Surrogate-model predictions

Calculations on interstitial lithium next to fluorine incorporated on the oxygen sublattice in monoclinic HfO2 with ML-predicted hybrid DFT (HSE06) yield a complex binding energy for (F_{O}-Li_{i})^{+2} from F_{O}^{+1} + Li_{i}^{+1} (positive if bound) of -0.19 eV.
Calculations on Ga on Hf's site next to Si on Zr's site in HfZrO4 (Pc) (an ordered alloy) with surrogate hybrid DFT (HSE06) yield a complex binding energy for neutral pair from neutral constituents (positive if bound) of 0.77 eV.
With estimated hybrid DFT (HSE06), we obtain for interstitial copper next to chlorine incorporated on the carbon sublattice in 4H-SiC a complex binding energy for (Cl_{C}-Cu_{i})^{+2} from Cl_{C}^{+1} + Cu_{i}^{+1} (positive if bound) of 1.14 eV.
With surrogate hybrid DFT (HSE06), we obtain for interstitial cobalt next to calcium incorporated on the gallium sublattice in beta-Ga2O3 (C2/m) a complex binding energy for (Ca_{Ga}-Co_{i})^{+1} from Ca_{Ga}^{-1} + Co_{i}^{+2} (positive if bound) of 0.99 eV.
With ML-predicted hybrid DFT (HSE06), we obtain for Mn on Ga's site next to Re on Ga's site in wurtzite GaN (P63mc) a complex binding energy for (Mn_{Ga}-Re_{Ga})^{+1} from Mn_{Ga}^{-1} + Re_{Ga}^{+2} (positive if bound) of 1.22 eV.
With ML-estimated hybrid DFT (HSE06), we obtain for interstitial copper next to silver incorporated on the zinc sublattice in wurtzite ZnO (P63mc) a complex binding energy for (Ag_{Zn}-Cu_{i})^{0} from Ag_{Zn}^{-1} + Cu_{i}^{+1} (positive if bound) of 0.96 eV.
With estimated hybrid DFT (HSE06), we obtain for interstitial hydrogen next to interstitial beryllium in alpha-quartz SiO2 a complex binding energy for n-type limit, E_F = E_c (positive if bound) of 0.46 eV.
Calculations on B on C's site next to Te on C's site in C (Fd-3m) with estimated hybrid DFT (HSE06) yield a complex binding energy for E_F = E_v + E_g/2 (positive if bound) of 2.92 eV.
With ML-estimated hybrid DFT (HSE06), we obtain for interstitial hydrogen next to lutetium incorporated on the silicon sublattice in tetragonal HfSiO4 (I41/amd) a complex binding energy for (Lu_{Si}-H_{i})^{0} from Lu_{Si}^{-1} + H_{i}^{+1} (positive if bound) of 0.9 eV.
Calculations on interstitial carbon next to a substitutional nickel impurity in diamond cubic Si with ML-predicted hybrid DFT (HSE06) yield a complex binding energy for (Ni_{Si}-C_{i})^{0} from Ni_{Si}^{0} + C_{i}^{0} (positive if bound) of 1.65 eV.
With surrogate hybrid DFT (HSE06), we obtain for Si on Ge's site next to interstitial Be in α-quartz GeO2 (P3121) a complex binding energy for neutral pair from neutral constituents (positive if bound) of 0.27 eV.
Calculations on interstitial iron next to boron incorporated on the aluminum sublattice in wurtzite AlN with surrogate hybrid DFT (HSE06) yield a complex binding energy for (B_{Al}-Fe_{i})^{-1} from B_{Al}^{0} + Fe_{i}^{0} + e⁻ (positive if bound) of 0.92 eV.
Calculations on an oxygen vacancy defect next to zirconium incorporated on the gallium sublattice in monoclinic indium gallium zinc oxide (InGaZnO4) (P2/m) (chemically ordered alloy) with surrogate hybrid DFT (HSE06) yield a complex binding energy for (Zr_{Ga}-Vac_{O})^{+3} from Zr_{Ga}^{+1} + Vac_{O}^{+2} (positive if bound) of -0.73 eV.
Calculations on interstitial manganese next to carbon incorporated on the aluminum sublattice in theta-Al2O3 with ML-estimated hybrid DFT (HSE06) yield a complex binding energy for neutral pair from neutral constituents (positive if bound) of 3.03 eV.
Calculations on Ga on Y's site next to a vacancy of Y in cubic Y2O3 (Ia-3) with ML-estimated hybrid DFT (HSE06) yield a complex binding energy for neutral pair from neutral constituents (positive if bound) of 0.9 eV.
With surrogate hybrid DFT (HSE06), we obtain for silicon incorporated on the oxygen sublattice next to molybdenum incorporated on the indium sublattice in bixbyite In2O3 (Ia-3) a complex binding energy for (Mo_{In}-Si_{O})^{+7} from Mo_{In}^{+3} + Si_{O}^{+4} (positive if bound) of -3.07 eV.
Calculations on phosphorus incorporated on the nitrogen sublattice next to arsenic incorporated on the nitrogen sublattice in β-Si3N4 with estimated hybrid DFT (HSE06) yield a complex binding energy for neutral pair from neutral constituents (positive if bound) of 0.15 eV.
With ML-predicted hybrid DFT (HSE06), we obtain for interstitial chlorine next to hafnium incorporated on the zirconium sublattice in monoclinic ZrO2 a complex binding energy for neutral pair from neutral constituents (positive if bound) of 0.03 eV.
Calculations on magnesium incorporated on the indium sublattice next to iodine incorporated on the phosphorus sublattice in zinc-blende InP (F-43m) with ML-predicted hybrid DFT (HSE06) yield a complex binding energy for neutral pair from neutral constituents (positive if bound) of 2.04 eV.
Calculations on nickel incorporated on the lanthanum sublattice next to hafnium incorporated on the lanthanum sublattice in hexagonal La2O3 (P-3m1) with surrogate hybrid DFT (HSE06) yield a complex binding energy for (Hf_{La}-Ni_{La})^{-4} from Hf_{La}^{-1} + Ni_{La}^{-3} (positive if bound) of 0.37 eV.
With ML-estimated hybrid DFT (HSE06), we obtain for Ag on Ge's site next to Al on Ge's site in diamond-cubic Ge (Fd-3m) a complex binding energy for neutral pair from neutral constituents (positive if bound) of 0.6 eV.